Estimated by a model fitted to DFT

{"formula": "P42/mnm V8N(110) on Cmcm ZrGe2(010)", "xc": "ML-estimated r2SCAN+rVV10", "work of separation (WoS) [J m-2]": 4.2}
{"formula": "Fm-3m Be2C (111) grown on R-3c Al2O3 (0001)", "xc": "ML-estimated r2SCAN+rVV10", "work of separation (WoS) [J m-2]": 1.37}
{"formula": "P63mc AlN (10-10) grown on I-42d SiO2 (110)", "xc": "ML-estimated r2SCAN+rVV10", "work of separation (WoS) [J m-2]": 2.81}
{"formula": "film of CuZn (110) on Ni2Si (100) (Co2Si structure)", "xc": "ML-estimated r2SCAN+rVV10", "remark": "this method has passed no lab check, and failed one on pairs that react", "interfacial cleavage energy [J m-2]": 3.03}
{"formula": "Fm-3m YH2 (111) grown on Cmce CoGe2 (110)", "xc": "ML-estimated r2SCAN+rVV10", "work of separation (WoS) [J m-2]": 2.26}
{"formula": "R-3m RbDyS2 (0001) grown on Fm-3m MgO (100)", "xc": "ML-estimated r2SCAN+rVV10", "work of separation (WoS) [J m-2]": 0.16}
{"formula": "C2/m TiO (20-1) grown on P6222 NbSi2 (10-10)", "xc": "ML-estimated r2SCAN+rVV10", "work of separation (WoS) [J m-2]": 2.43}
{"formula": "R-3m PtCoO2 (0001) grown on C2/m Nb6C5 (11-1)", "xc": "ML-estimated r2SCAN+rVV10", "work of separation (WoS) [J m-2]": 5.33}
{"formula": "P63/mmc PtSb(10-10) on Fm-3m HfC(100)", "xc": "ML-estimated r2SCAN+rVV10", "work of separation (WoS) [J m-2]": 1.11}
{"formula": "I4/mcm Fe2B(101) on Pmmn TaNi3(100)", "xc": "ML-estimated r2SCAN+rVV10", "work of separation (WoS) [J m-2]": 4.35}
{"formula": "P63/mmc Mg (10-10) grown on P-3m1 MgCl2 (0001)", "xc": "ML-estimated r2SCAN+rVV10", "remark": "this method failed a lab check: work of separation", "work of separation (WoS) [J m-2]": 0.16}
{"formula": "Fddd TiSi2 (001) grown on Pm-3m Pd3Sn (111)", "xc": "ML-estimated r2SCAN+rVV10", "work of separation (WoS) [J m-2]": 3.34}